## Zn0.625Cd0.375Te/Hg0.25Zn0.5Cd0.25Te on ZnTe(001)
ML-HSE06+SOC results
remark: this method failed a lab check
electron barrier from the first layer into the second: -0.40 eV

## GaAs0.6875Sb0.3125/AlAs0.8125P0.1875 on GaAs(001)
ML-HSE06+SOC results
remark: this method failed a lab check
electron barrier from the first layer into the second: -0.09 eV